Machine-learning estimates, not calculations

We ran estimated r²SCAN+rVV10 on C2 Ni5Ge3(100) on Pm-3m SrZrO3(100) (remark: this method failed a lab check: work of separation) and found that its work of separation is 1.6 J/m2.
When tetragonal K2PtCl4 (001) with a fcc Au (111) overlayer is calculated with estimated r²SCAN+rVV10 (remark: this method failed a lab check: work of separation), the work of separation is 0.2 J/m2.
We ran estimated r²SCAN+rVV10 on hexagonal SrCuAs (10-10) with a tetragonal BiOF (001) overlayer and found that its work of separation is 0.6 J/m2.
When Fd-3m LaMg2(111) on Fm-3m HgPo(110) is calculated with estimated r²SCAN+rVV10, the work of separation is 2.4 J/m2.
When trigonal Ho2O2Se (0001) with a trigonal BaZnO2 (10-10) overlayer is calculated with estimated r²SCAN+rVV10, the work of separation is 1.3 J/m2.
When hexagonal KSnAs (10-10) with a monoclinic SrBi2O4 (100) overlayer is calculated with estimated r²SCAN+rVV10, the work of separation is 0.3 J/m2.
When monoclinic TaAs2 (10-1) with an antifluorite Rh2P (111) overlayer is calculated with estimated r²SCAN+rVV10, the work of separation is 1.9 J/m2.
We ran estimated r²SCAN+rVV10 on hexagonal Dy (10-10) with a hexagonal SrPd5 (0001) overlayer and found that its work of separation is 4 J/m2.